None of the values below was calculated or measured; each is a machine-learned estimate of what the named method would yield. Some random noise has been added.

The predicted energy of segregation (dopant at the optimal interface site minus dopant in the semiconductor) for a single oxygen interstitial in the interfacial region of dinickel boride/germanium (111) (remark: an idealized interface), using ML-estimated r2SCAN, is about -0.1 eV.
[ML-estimated r²SCAN+rVV10] The work of separation (relaxed, with the impurity staying on whichever surface gives the lower energy) for an interface holding 0.20 ML of carbon between indium (101) and Al-terminated Ta$_2$AlC (0001) (remark: this method has passed no lab check, and failed one on pairs that react) is 1.4 J/m².
Note that the ML-estimated HSE06 pairing energy (neutral pair from neutral constituents, isolated defects minus complex) for the sodium–lithium complex (Na_B–Li_B) in cubic boron arsenide (No. 216) is 1.00 eV.
ML-estimated r2SCAN relaxed work of separation (impurity left on the energetically preferred surface) for the cadmium (0001)/B-terminated scandium diboride (11-21) stack with nitrogen at 0.91 monolayer coverage between the layers (remark: not checked against measurements): 0.3 J/m².
